ML estimates for possibly hypothetical materials.

Calculations on CaTiSi7Rh14Se38 (Pnnm) with ML-r2SCAN+rVV10 yield an elastic constant (C13) of 44 GPa. Calculations on Y3S2 (R-3c, rhombohedral) with ML-r2SCAN yield an elastic constant (C13) of 55 GPa. Calculations on La6CoSn2S14 (P3, trigonal) with ML-r2SCAN and PBEsol+U yield an elastic constant (C13) of 47 GPa. With ML-r2SCAN, we obtain for La2PtMg3 (P6/mmm, hexagonal) an elastic constant (C13) of 35 GPa. Calculations on Mg2GeWI3O5 (P-1) with ML-r2SCAN+U yield an elastic constant (C13) of 17 GPa. With ML-r2SCAN, we obtain for ZnInAsO4 (Imma) an elastic constant (C13) of 99 GPa. Calculations on RhP2 (C2/c, monoclinic) with ML-r2SCAN yield an elastic constant (C13) of 103 GPa. With ML-r2SCAN, we obtain for YSc2Mn3Ag6Au6 (P31m, trigonal) an elastic constant (C13) of 76 GPa. With ML-r2SCAN, we obtain for La2Zn3Ag (Cm, monoclinic) an elastic constant (C13) of 41 GPa. With ML-r2SCAN, we obtain for AgPtTe4 (P2/m, monoclinic) an elastic constant (C13) of 30 GPa. Calculations on Ge18H18O6Ti (R3, rhombohedral) with ML-r2SCAN+rVV10 yield an elastic constant (C13) of 7 GPa. Calculations on NbVSe4 (P2/m, monoclinic) with ML-r2SCAN+rVV10 yield an elastic constant (C13) of 15 GPa.